Approximate values from a learned model

Within ML-r²SCAN+rVV10, the Cu2ZnSnS4 (100) (I-4)/Cs2PtC2 (10-10) (P-3m1) interface (remark: this method failed a lab check) is found to have a work of separation per unit area of 0.4 J/m2. the Sb2Se3 (100) (Pnma)/Li3NbO4 (110) (I-43m) interface was studied in ML-r²SCAN+rVV10 (remark: this method failed a lab check), where its work of separation per unit area equals 0.3 J/m2. Within ML-r²SCAN+rVV10, Pnnm Pd2B(101) on Cmc21 Mg2PN3(100) (remark: this method failed a lab check) is found to have a work of separation per unit area of 1.5 J/m2. Within ML-r²SCAN+rVV10, P-62m Pd2Si(11-21) on R-3m PdCoO2(01-12) (remark: this method failed a lab check) is found to have a work of separation per unit area of 2.2 J/m2. the VTc (110) (Pm-3m)/Ho2O2Se (0001) (P-3m1) interface was studied in ML-r²SCAN+rVV10 (remark: this method failed a lab check), where its work of separation per unit area equals 1.9 J/m2. Within ML-r²SCAN+rVV10, the Co2Si (100) (Pnma)/TaRuSb (110) (F-43m) interface (remark: this method failed a lab check) is found to have a work of separation per unit area of 4.3 J/m2. Within ML-r²SCAN+rVV10, the Ta (110) (Im-3m)/Li3Sb (100) (Fm-3m) interface (remark: this method failed a lab check) is found to have a work of separation per unit area of 1.7 J/m2. the BaPd (111) (Cmcm)/Y2O3 (110) (Ia-3) interface was studied in ML-r²SCAN+rVV10 (remark: this method failed a lab check), where its work of separation per unit area equals 1.0 J/m2. Within ML-r²SCAN+rVV10, the CaAgP (10-10) (P-62m)/CaMg2As2 (10-11) (P-3m1) interface (remark: this method failed a lab check) is found to have a work of separation per unit area of 1.2 J/m2. Within ML-r²SCAN+rVV10, Cmc21 Ca3Ti2O7(100) on I41/amd BaCu2O2(001), fit 2 (remark: this method failed a lab check) is found to have a work of separation per unit area of 1.6 J/m2. Within ML-r²SCAN+rVV10, Pnma BaCl2(001) on P63/mmc Co(0001) (remark: this method failed a lab check) is found to have a work of separation per unit area of 0.8 J/m2. Within ML-r²SCAN+rVV10, Pnnm CuSe2(010) on Pm-3m ScRh3(100) (remark: this method failed a lab check) is found to have a work of separation per unit area of 3.3 J/m2. Within ML-r²SCAN+rVV10, the NbPd3 (112) (I4/mmm)/CoSn2 (101) (I4/mcm) interface (remark: this method failed a lab check) is found to have a work of separation per unit area of 2.7 J/m2. P-31m CdAs2O6(10-10) on R-3m RbSmSe2(0001), fit 2 was studied in ML-r²SCAN+rVV10 (remark: this method failed a lab check), where its work of separation per unit area equals 0.5 J/m2. Within ML-r²SCAN+rVV10, Fm-3m MgO(100) on Fd-3m ZnAl2O4(110), fit 2 (remark: this method failed a lab check) is found to have a work of separation per unit area of 0.9 J/m2. Within ML-r²SCAN+rVV10, the NbAs2 (20-1) (C2/m)/TaB (010) (Cmcm) interface, fit 2 (remark: this method failed a lab check) is found to have a work of separation per unit area of 4.0 J/m2. Pnma NiSi(111) on Pnma Co2Ge(100) was studied in ML-r²SCAN+rVV10 (remark: this method failed a lab check), where its work of separation per unit area equals 4.4 J/m2. Within ML-r²SCAN+rVV10, the PtGeSe (010) (Pca21)/BaTiO3 (110) (P4mm) interface, fit 2 (remark: this method failed a lab check) is found to have a work of separation per unit area of 0.6 J/m2. Pnma MoO3(100) on R-3m PtCoO2(0001) was studied in ML-r²SCAN+rVV10 (remark: this method failed a lab check), where its work of separation per unit area equals 2.3 J/m2. Within ML-r²SCAN+rVV10, the In (101) (I4/mmm)/YNi2 (110) (Fd-3m) interface (remark: this method failed a lab check) is found to have a work of separation per unit area of 2.8 J/m2. the InTe (110) (Fm-3m)/Ba2ZrS4 (110) (I4/mmm) interface was studied in ML-r²SCAN+rVV10 (remark: this method failed a lab check), where its work of separation per unit area equals 0.6 J/m2. Within ML-r²SCAN+rVV10, P63mc InN(10-10) on Fm-3m Ag(100) (remark: this method failed a lab check) is found to have a work of separation per unit area of 1.7 J/m2. the Ta2N (0001) (P-31m)/Ta2Te3 (20-1) (C2/m) interface was studied in ML-r²SCAN+rVV10 (remark: this method failed a lab check), where its work of separation per unit area equals 2.0 J/m2. the ScNiBi (110) (F-43m)/C (100) (Fd-3m) interface was studied in ML-r²SCAN+rVV10 (remark: this method failed a lab check), where its work of separation per unit area equals 3.1 J/m2.